Estimated by a model fitted to DFT

We ran estimated HSE06 on Mg on Zr's site next to Nb on Zr's site in monoclinic ZrO2 (space group P21/c) and found that its pairing energy (energy released on pairing) for Mg_Zr^2- + Nb_Zr^+ -> (Mg_Zr–Nb_Zr)^- is 0.55 eV.
When the (Zn_Ti–N_i) defect complex in rutile (TiO2) is calculated with ML-estimated HSE06, the pairing energy (energy released on pairing) for Zn_Ti^2- + N_i^0 -> (Zn_Ti–N_i)^2- is 0.26 eV.
When the (Ge_Sn–Sc_Sn) defect complex in rutile SnO2 is calculated with ML-predicted HSE06, the pairing energy (energy released on pairing) for Ge_Sn^0 + Sc_Sn^- -> (Ge_Sn–Sc_Sn)^- is 0.1 eV.
When a pair made of a substitutional silicon atom and a substitutional vanadium atom in Ge is calculated with ML-estimated HSE06, the pairing energy (energy released on pairing) for Si_Ge^0 + vanadium_Ge^+ -> (Si_Ge–vanadium_Ge)^+ is -0.02 eV.
We ran estimated HSE06 on the (Y_Si–C_i) defect complex in beta-Si3N4 and found that its pairing energy (energy released on pairing) for Fermi level at the valence band maximum is 1.12 eV.
We ran ML-HSE06 on Sr on Si's site next to interstitial F in alpha-quartz SiO2 (space group P3221) and found that its pairing energy (energy released on pairing) for Sr_Si^+ + F_i^0 -> (Sr_Si–F_i)^+ is 2.72 eV.
When the (Li_Ga–Nb_Ga) defect complex in GaN is calculated with ML-HSE06, the pairing energy (energy released on pairing) for Fermi level at the valence band maximum is 0.8 eV.
We ran ML-HSE06 on the (Ga_Ge–Sr_Ge) defect complex in α-quartz GeO2 and found that its pairing energy (energy released on pairing) for Fermi level in the middle of the gap is 0.29 eV.